## film of TaMoN on Si(110)
ML-r²SCAN with HSE06 band edges results
remark: this method failed a lab check
E_c − E_F at the interface: 0.49 eV

## magnesium titanium hydride Mg7TiH16 (Fm-3m, no. 225), (100) slab
ML-PBEsol results
surface energy: 0.56 J/m^2